Estimates, from a fitted model

For each compound: ML-estimated hardness [GPa]; ML-estimated shear modulus [GPa]; ML-estimated mean atomic volume [Å³]; ML-estimated enthalpy of formation [eV/atom]
CsRbPrGdS4 1.9, 24.4, 29.5, -2.09
Hf5Sn3Nb 5.1, 67, 20.9, -0.53
ErGe2Ir3 8, 83, 16.48, -0.68
CeCo9Ga4 (space group I4/mcm) 7.7, 58, 13.08, -0.29
GdCoAs4 5.7, 62, 18.71, -0.67
Ag5Sn 2.3, 24.9, 17.86, -0.02
AlTe 0.71, 15.0, 29.4, -0.52
Hf5Al3Cu 6.7, 71, 18.78, -0.40